formula & space group & functional & remark & result \\
\hline
NaCa3Mg9TaPt2 & P4/mmm & ML-DFT-r2SCAN & - & estimated band gap 0.00 eV \\
Ge45As26Se29 glass & - & ML-r2SCAN+rVV10 & a learned potential made the glass & Young's modulus 39.6 GPa \\
AlSr3Si3O12Y & R3 & ML-DD-RSH-CAM & - & estimated band gap 8.41 eV \\
LaSc0.25Al0.75O3/Pb0.5Ba0.5TiO3 heterojunction, strained to CaHfO3 (001) & - & an ML model of a dielectric-dependent hybrid with spin–orbit coupling & this method failed a lab check & hole barrier from the first layer into the second -0.88 eV \\